According to ML-r2SCAN+rVV10, CsSmSiS4 [P212121, No. 19] (calculated at 300 K) has a lattice thermal diffusivity of 0.7 mm²/s.
At the ML-DFT (r2SCAN) level, RbHSeO3 [P-1, No. 2] (calculated at 300 K) shows a lattice thermal diffusivity of 0.5 mm²/s.
According to ML-r2SCAN+U, the barium gadolinium aluminum oxide BaGdAl2O5 [Pmma, No. 51] (calculated at 300 K) has a lattice thermal diffusivity of 2.3 mm²/s.
At the ML-DFT (r2SCAN) level, Li3Gd4Si3Ag3Hg5S20 [P3] (at 300 K) shows a lattice thermal diffusivity of 0.33 mm²/s.